# ML estimates for real and hypothetical materials (not calculations)

## Ba6CrSb2 (P-62m)
ML-DFT-r2SCAN results
spin polarisation at Fermi level: 8 %

## AsPS (P213, no. 198)
ML-DFT-r2SCAN results
largest shear d: 6.6 pC/N

## MgAl2SiN4 (C2, no. 5)
ML-DFT-r2SCAN results
density: 3.15 g/cm³

## Tl6RbS (C2/c, no. 15)
ML-DFT-r2SCAN results
net moment: 0.000 μB/atom

## EuPuF6 (C2/m)
ML-DFT-r2SCAN results
width of hyperbolic range: 0.003 eV

## Li3AgCl4 (Pmn21, no. 31)
ML-DFT-HSE06 results
estimated band gap with spin-orbit coupling: 5.11 eV

## Ca7Si4B7SbO27 (R3), at 300 K
ML-DFT-r2SCAN results
lattice thermal conductivity: 1.70 W/(m K)

## Ba2Zn5In (Cmcm, no. 63)
ML-DFT-r2SCAN results
reflectance (450 nm): 51.6 %